orthorhombic C5Mn4N5Ti6 in Pbcn, #60, (011) slab; ML-r²SCAN; work function φ: 3.73 eV
Ca2AgAl7 in P4mm, (101) surface; ML-r²SCAN; work function φ: 3.45 eV
tetragonal Au2MnZr in P4/mmm, #123, (110) slab; ML-LDA; work function φ: 4.47 eV
rhombohedral CoFe3Ge8P2Pt6 in R-3m, #166, (10-17) slab; ML-r²SCAN; work function φ: 4.77 eV
tetragonal hafnium disilicide (HfSi2) in I4/mmm, #139, (001) slab; ML-PBEsol; work function φ: 4.42 eV
Zr3Pd2Al4 in C2/m, (10-1) surface; ML-r²SCAN; work function φ: 3.87 eV
orthorhombic CNi2 in Pnnm, #58, (010) slab; ML-r²SCAN; work function φ: 4.75 eV
chi-phase Re24Ti5, (100) slab; ML-r²SCAN; work function φ: 4.47 eV